| Compound | Symmetry | Theory | Plasma frequency ω_p [eV] |
|---|---|---|---|
| BaCa2SrCu | P4/mmm | ML-r²SCAN | 2.60 |
| Sr3Pt4Zn4 | Immm | ML-r²SCAN | 3.89 |
| Ba2InAg5Sn10B2 | C2/m, #12 | ML-r²SCAN | 3.18 |
| CaAu8Al4 | I4/mmm | ML-r²SCAN | 5.42 |
| Pd4InAl | P21/m | ML-r2SCAN+rVV10 | 5.58 |
| La2MgRhAu | P-1, #2 | ML-r²SCAN | 2.70 |
| MgSc2CuSb4 | P4/nmm, #129 | ML-r2SCAN+rVV10 | 4.60 |
| ZrPt6Al | P4/mmm | ML-r²SCAN | 3.49 |
| La2Co3BPt3Rh | P2/m, #10 | ML-r²SCAN | 2.58 |
| CaZn2Mn2 | C2/m | ML-r²SCAN | 2.81 |
| Co6IrPd | C2/m, #12 | ML-r²SCAN | 5.41 |
| Pd3Te2 | Ibam, #72 | ML-r²SCAN | 4.13 |
| Sc4MnPt5 | P21/m, #11 | ML-r²SCAN | 3.75 |
| YSc8 | I4/mmm | ML-r²SCAN | 2.44 |
| Ca2MgIn6 | P6/mmm | ML-r²SCAN | 5.72 |
| Mg5NbRh6 | Cmmm, #65 | ML-r²SCAN | 4.57 |
| Sr4YTi3O12 | Im-3m, #229 | ML-r²SCAN | 1.53 |
| La5TaIn2 | Pbam, #55 | ML-r²SCAN | 2.12 |
| Cs2Cu3NiF12 | R-3m, #166 | ML-r²SCAN | 1.08 |
| BaCaSe2In2 | P-3m1, #164 | ML-r²SCAN | 2.29 |
| Sm2RhAg | Fm-3m, #225 | ML-r²SCAN | 5.17 |
| Ni3Pd3Ge2P | P-62m, #189 | ML-r²SCAN | 3.99 |
| PdAu6Zn5 | Immm, #71 | ML-r²SCAN | 7.55 |
| GaHo4Te7 | P-3m1 | ML-r2SCAN+rVV10 | 1.70 |